Estimates, from a fitted model

# ML-estimated band gap [eV]; ML-estimated volume per atom [Å³]; ML-estimated total thermal conductivity [W/m·K]; ML-estimated dielectric constant
CaBa2P4In2 1.19 27 1.45 19
Na3Bi1.3Sb0.7Br9 (space group P-3m1, No. 164) 2.45 33 0.323 13
RbSm2CdS4 (space group Cmcm, No. 63) 2.77 26 1.36 13
Ta24GaS41 0.29 18.7 2.97 18
In0.27CuGa0.73Se2 (space group I-42d, No. 122) 1.43 22 3.40 11
Fe0.95CuNi0.05O2 1.30 11.3 6.4 16
CePS4 2.66 24 1.62 10
Cs3CaMg3Br11 6.24 34 0.424 7.1